A fitted model's guesses for known or invented materials (not calculations).

Within ML-DFT-r2SCAN, Y2Ir3AuAs4 (P-4m2, no. 115) is found to have a real dielectric function ε_1(633 nm) of 1.5. Sb2CrSe2 (Ibam, no. 72) was studied in ML-DFT-r2SCAN, where its real dielectric function ε_1(633 nm) equals 10.9. Within ML-DFT-r2SCAN, Sr3Ti2Mn2Zn2Ni2 (Immm, no. 71) is found to have a real dielectric function ε_1(633 nm) of -0.5. Within ML-DFT-r2SCAN, Sc3Ir2Al3 (P-62m, no. 189) is found to have a real dielectric function ε_1(633 nm) of -7.8. Within ML-DFT-r2SCAN, Mg2ZrAl (P4/mmm) is found to have a real dielectric function ε_1(633 nm) of 1.1. Within ML-DFT-r2SCAN, Nb2PtCu (I4/mmm) is found to have a real dielectric function ε_1(633 nm) of -9.0. Within ML-DFT-r2SCAN, Sr9Ca3In12Pd2Pt6 (I4/mmm) is found to have a real dielectric function ε_1(633 nm) of -5.7. Al2SiInO (Pmn21, no. 31) was studied in ML-DFT-r2SCAN, where its real dielectric function ε_1(633 nm) equals 1.5. Within ML-DFT-r2SCAN, LaAl3Sn2 (P-62m, no. 189) is found to have a real dielectric function ε_1(633 nm) of -13.6. La2Y2Fe2O (I4/mmm) was studied in ML-DFT-r2SCAN, where its real dielectric function ε_1(633 nm) equals -0.3. Within ML-DFT-r2SCAN, Mg2Sc2Si3PPt8 (P3m1, no. 156) is found to have a real dielectric function ε_1(633 nm) of 3.1. YMg3Cu3 (P63/m, no. 176) was studied in ML-DFT-r2SCAN, where its real dielectric function ε_1(633 nm) equals -14.7. Within ML-DFT-r2SCAN, Hf4SnC2 (R-3m, no. 166) is found to have a real dielectric function ε_1(633 nm) of -1.0. Within ML-DFT-r2SCAN, CaAu2Al3 (C2/m, no. 12) is found to have a real dielectric function ε_1(633 nm) of -8.2. HfMn4In (F-43m, no. 216) was studied in ML-DFT-r2SCAN, where its real dielectric function ε_1(633 nm) equals -5.2. Within ML-DFT-r2SCAN, Sc2NbGa3Pd9 (P21/m, no. 11) is found to have a real dielectric function ε_1(633 nm) of 2.2.